formula & symmetry & theory & remark & result \\
\hline
junction between In0.9375Ga0.0625As and Hg0.1875Zn0.8125Se0.0625Te0.9375 on a (001) InAs0.875P0.125 substrate & - & ML-HSE06 + SOC & this method failed a lab check & valence-band offset (first layer minus the second layer) -0.07 eV \\
O7Ta2Zr(010) slab & No. 8 & ML-r2SCAN meta-GGA & - & surface formation energy 1.16 J m⁻² \\
B4RaS7 & No. 31 & ML-r2SCAN meta-GGA & - & average linear thermal expansion coefficient at 300 K 9.6 ×10⁻⁶ K⁻¹ \\
C-type dysprosium oxide (110) deposited on sulvanite-type copper vanadium selenide (110) & - & ML-r2SCAN+rVV10 with HSE06 band edges & 4f levels left out & valence-band offset (film minus the substrate) -2.00 eV \\
melt-quenched amorphous aluminum hafnium oxide (Al0.65Hf0.35O1.675) & - & ML-r2SCAN meta-GGA & a learned potential made the glass & static k value 12.3 \\
junction between β-In0.25Ga1.75O3 and β-Al1.25In0.25Ga0.5O3 on a (001) β-In0.25Ga1.75O3 substrate & - & an ML model of a dielectric-dependent hybrid + SOC & this method failed a lab check & conduction-band offset (second layer minus the first layer) 0.76 eV \\
CaMn7O8 & P-6m2 & ML-HSE06 hybrid DFT & - & predicted bandgap energy 2.32 eV \\
copper(100)–single-layer zirconium nitride chloride interface & - & ML-r2SCAN+rVV10 with HSE06 band edges & this method failed a lab check & electron Schottky barrier 0.12 eV \\
GaIn4Pd3Sr2 & No. 115 & ML-r2SCAN meta-GGA & - & bare plasma frequency ωpl 4.78 eV \\
H2Mo7O43Sr14Zn8 & No. 19 & ML-r2SCAN meta-GGA & - & ion-clamped dielectric constant 4.69 \\
Tl2SrSnTe4 & I-42m & ML-r2SCAN meta-GGA & - & G 10.9 GPa \\
junction between Al0.5625Ga0.4375As and In0.8125Ga0.1875As on a (110) GaAs substrate & - & ML-HSE06 + SOC & this method failed a lab check & conduction-band offset (second layer minus the first layer) -0.83 eV \\